Machine-learning estimates, not calculations

[ML-hybrid DFT (HSE06)] monoclinic zirconium(IV) oxide, vacancy-mediated Lu diffusion on the Zr sublattice, 5- charge state: migration barrier = 2.65 eV
[surrogate DFT (r2SCAN)] zinc-blende ZnSe, Hf_i migration, 1+ charge state: migration barrier = 1.45 eV
[estimated DFT (r2SCAN)] hexagonal boron nitride, Au_i migration, neutral charge state: migration barrier = 0.22 eV
[estimated DFT (r2SCAN)] orthorhombic disilicon dinitride oxide, Hf_i migration, neutral charge state: migration barrier = 1.21 eV
[ML-estimated hybrid DFT (HSE06)] ZnTe (F-43m), O migration by the vacancy mechanism, zinc-blende, on Te's site, paired with a vacancy of Te, charge +2: migration barrier = 1.55 eV
[estimated DFT (r2SCAN)] 4H-carborundum, vacancy-mediated Cd diffusion on the C sublattice, 2+ charge state: migration barrier = 4.49 eV
[ML-estimated DFT (r2SCAN)] rutile tin(IV) oxide, As_i migration, 1+ charge state: migration barrier = 0.76 eV
[estimated hybrid DFT (HSE06)] WSe2 (P63/mmc), Si migration by the interstitial mechanism, bulk 2H, charge 0: migration barrier = 0.95 eV
[ML-estimated DFT (r2SCAN)] zinc-blende boron monoarsenide, Sb_i migration, 1- charge state: migration barrier = 1.56 eV
[surrogate DFT (r2SCAN)] rutile titanium(IV) oxide, Fe_i migration, 2+ charge state: migration barrier = 1.45 eV
[ML-hybrid DFT (HSE06)] LiTaO3 (R3c), Pt migration by the interstitial mechanism, rhombohedral, charge 0: migration barrier = 1.31 eV
[surrogate DFT (r2SCAN)] diamond-cubic germanium, vacancy-mediated Re diffusion on the Ge sublattice, 1- charge state: migration barrier = 1.68 eV
[estimated DFT (r2SCAN)] zinc-blende gallium(III) antimonide, Pt_i migration, neutral charge state: migration barrier = 0.51 eV
[ML-estimated hybrid DFT (HSE06)] bixbyite yttrium sesquioxide, Cd_i migration, neutral charge state: migration barrier = 0.66 eV
[ML-estimated DFT (r2SCAN)] wurtzite beryllium monoxide, Mo_i migration, 3+ charge state: migration barrier = 2.29 eV
[estimated DFT (r2SCAN)] polar orthorhombic hafnium(IV) oxide, Ag_i migration, 2+ charge state: migration barrier = 1.83 eV
[ML-DFT (r2SCAN)] wurtzite aluminium nitride, Cr_i migration, 1+ charge state: migration barrier = 1.81 eV
[surrogate DFT (r2SCAN)] rock-salt titanium(III) nitride, vacancy-mediated Ga diffusion on the N sublattice: migration barrier = 3.45 eV
[surrogate DFT (r2SCAN)] bcc columbium, vacancy-mediated H diffusion on the Nb sublattice: migration barrier = 0.74 eV
[ML-predicted hybrid DFT (HSE06)] corundum aluminum(III) oxide, Se_i migration, 2+ charge state: migration barrier = 2.45 eV
[surrogate DFT (r2SCAN)] zircon-type hafnium(IV) silicate, interstitial vanadium diffusion, 5+ charge state: migration barrier = 1.04 eV
[ML-estimated DFT (r2SCAN)] zinc-blende aluminium arsenide, Bi_i migration, neutral charge state: migration barrier = 1.17 eV
[ML-predicted DFT (r2SCAN)] ordered ferroelectric Hf0.5Zr0.5O2, Mn_i migration, 2+ charge state: migration barrier = 2.42 eV
[ML-hybrid DFT (HSE06)] bixbyite scandium sesquioxide, Mo_i migration, 2+ charge state: migration barrier = 2.18 eV
[ML-DFT (r2SCAN)] β-gallium sesquioxide, vacancy-mediated As diffusion on the Ga sublattice, 1- charge state: migration barrier = 3.14 eV
[ML-predicted hybrid DFT (HSE06)] garnet Y3Al5O12, As_i migration, 1- charge state: migration barrier = 0.64 eV
[surrogate DFT (r2SCAN)] fluorite-type calcium difluoride, S_i migration, 2- charge state: migration barrier = 1.12 eV
[surrogate DFT (r2SCAN)] SiGe (F-43m), O migration by the interstitial mechanism, ordered zinc-blende, charge -2: migration barrier = 1.63 eV
[ML-DFT (r2SCAN)] bixbyite diindium trioxide, Re_i migration, 2+ charge state: migration barrier = 1.67 eV
[ML-estimated hybrid DFT (HSE06)] rhombohedral yttrium oxide fluoride, La_i migration, 3+ charge state: migration barrier = 2.51 eV
[ML-predicted DFT (r2SCAN)] zinc-blende gallium monoarsenide, vacancy-mediated C diffusion on the As sublattice, 1- charge state: migration barrier = 2.47 eV
[estimated DFT (r2SCAN)] WS2 (P63/mmc), Sr migration by the interstitial mechanism, bulk 2H, charge +2: migration barrier = 1.42 eV